At the ML-r2SCAN+rVV10 with HSE06 band edges level, a tetragonal Cu2ZnSnSe4(100)/cubic Mg3NF3(100) stack shows a band offset VBM(film) − VBM(substrate) of 1.62 eV. At the ML model of a dielectric-dependent hybrid + SOC level, the YAlxSc1−xO3 (x = 0.5)/KTaxNb1−xO3 (x = 0.25) heterojunction (substrate: SrSnO3(001)) (remark: this method failed a lab check) shows a band offset CBM(second layer) − CBM(first layer) of -3.27 eV. According to ML-r2SCAN+rVV10, a trigonal Be2CaF6H6N2(0001) slab (P-3) has an E_surf of 0.29 J/m2. At the ML-r2SCAN+rVV10 level, a trigonal FrO8SbV2(0001) slab (P-3) shows an IP of 6.55 eV.